Estimated by a model fitted to DFT

At the ML-estimated r2SCAN+rVV10 level, Cmcm NiB(010) on C2/c Li3TaO4(001) (remark: this method failed a lab check: work of separation) shows a work per unit area to separate the interface into two free surfaces of 1.6 J m⁻².